Surrogate-model predictions

[ML-predicted HSE06] monoclinic HfO2 (P21/c), Mn on the Hf sublattice adjacent to the Sc_Hf substitutional defect (remark: shallow levels aren't counted): 0/-1 level relative to the VBM = 1.35 eV
[estimated HSE06] silicon, interstitial C atom next to the Ag_Si substitutional defect: fixed-charge binding energy (q = -2) = 1.48 eV
[ML-HSE06] α-Al2O3 (R-3c), Ge atom occupying an Al site next to an extra, interstitial Fe atom (remark: shallow levels aren't counted): +1/0 thermodynamic level (from VBM) = 5.19 eV
[ML-HSE06] 3C-SiC (F-43m), Sb_C-Cu_i complex: binding energy (positive if they attract) (Fermi level at the conduction band's bottom) = 0.76 eV
[ML-estimated HSE06] α-quartz SiO2, Fe atom at an interstitial site beside As on the Si site (remark: shallow levels aren't counted): thermodynamic +1/0 level above the valence band = 3.74 eV
[ML-estimated HSE06] ZnTe (F-43m), Si_Zn substitution beside an Ag atom occupying a Zn site: energy released by the reaction Ag_Zn(-1) + Si_Zn(+2) → Ag_Zn–Si_Zn(+1) = 0.69 eV
[estimated HSE06] wurtzite ZnO (P63mc), Fe_Zn-Te_O complex: neutral binding energy = 0.36 eV
[ML-HSE06] monoclinic ZrO2, B at a Zr site next to a Nb_Zr substitution: fixed-charge binding energy (q = -1) = 0.18 eV
[ML-predicted HSE06] diamond, first-neighbour pair formed by a single As atom replacing C and the Be_i defect (remark: shallow levels aren't counted): 0/-1 level relative to the VBM = 5.19 eV
[estimated HSE06] bixbyite In2O3 (Ia-3), C in place of one O atom next to a Cr interstitial (remark: shallow levels aren't counted): E(+2/0) − E_VBM = 2.39 eV
[estimated HSE06] orthorhombic Si2N2O, Cl_N-F_O complex: complex binding energy for total charge +3 = -0.99 eV
[estimated HSE06] cubic Y2O3, nearest-neighbor pair of interstitial O and C at an O site (remark: shallow levels aren't counted): +2/0 level, VBM-referenced = 3.58 eV
[ML-estimated HSE06] β-Ga2O3, Ge_Ga substitution paired with a Cu atom at an interstitial site (remark: shallow levels aren't counted): transition level above valence band (+2/0) = 3.64 eV
[surrogate HSE06] InGaZnO4 (P2/m), substitutional As on the O site in the first coordination shell of Ba substituting for Zn, an ordered alloy: complex binding energy with E_F at mid-gap = 0.53 eV
[ML-estimated HSE06] hafnon, HfSiO4, 1NN complex of Na on the Si sublattice with substitutional B on the Si site: complex binding energy with E_F at the valence band's top = 0.94 eV
[ML-HSE06] wurtzite BeO (P63mc), Si on Be's site next to interstitial vanadium (V, which isn't a vacancy) (remark: shallow levels aren't counted): transition level above valence band (-1/-2) = 8.28 eV
[surrogate HSE06] alpha-GaN, Sc_Ga-Te_N pair (remark: shallow levels aren't counted): (+2/+1) level measured from the valence band maximum = 0.31 eV
[surrogate HSE06] ZnSe (F-43m), interstitial Ti [+3], zinc-blende: kinetic barrier to long-range diffusion = 1.45 eV
[ML-estimated HSE06] rutile SnO2, nearest-neighbour pair of a vacancy on the Sn sublattice and substitutional C on the O site (remark: shallow levels aren't counted): position of the +4/+3 level above the VBM = 1.17 eV
[surrogate HSE06] SiGe, ordered as zinc blende (the real alloy is random), complex of Be at a site normally held by Si and In at a site normally held by Ge at nearest-neighbour separation: neutral complex dissociation energy = 0.03 eV
[ML-estimated HSE06] α-SnO (P4/nmm), N occupying one O site directly beside Y at a site normally held by Sn: binding energy for E_F pinned at the valence band's top = 0.33 eV
[ML-estimated HSE06] Hf0.5Zr0.5O2 in hafnia's polar orthorhombic form, with Hf and Zr in alternate (001) planes, extra Na atom between lattice sites with one P atom in place of a host Hf atom as its nearest neighbour: complex binding energy, P_Hf(+1) + Na_i(+1) → P_Hf–Na_i(+2) = 0.54 eV
[ML-predicted r2SCAN] CaF2, +1 state of the interstitial In atom, fluorite-type: migration barrier = 1.11 eV
[surrogate r2SCAN] CdTe, Cu_Cd with a neighbouring V_Cd with charge -2, zinc-blende: activation energy for migration = 1.3 eV
[estimated HSE06] cubic BN, complex of the S_N substitutional defect and Y substituting for B at nearest-neighbour separation (remark: shallow levels aren't counted): depth of the +1/0 level below the CBM = 0.3 eV
[ML-HSE06] wurtzite AlN (P63mc), scandium substituting for aluminum next to a Mn_i interstitial (remark: shallow levels aren't counted): depth of the +3/+2 level below the CBM = 4.94 eV
[ML-predicted r2SCAN] orthorhombic NiSi, Ag substituting Ni and migrating via a Ni vacancy: kinetic barrier to long-range diffusion = 2.57 eV
[ML-HSE06] 2H-WSe2, first-neighbour pair formed by a single P atom replacing Se and interstitial Ni (remark: shallow levels aren't counted): 0/-1 thermodynamic level (from VBM) = 1.19 eV
[estimated HSE06] rutile TiO2 (P42/mnm), nearest-neighbor pair of Lu replacing a Ti atom and F replacing an O atom: binding energy for F_O(+1) + Lu_Ti(-1) → F_O–Lu_Ti(0) = 0.08 eV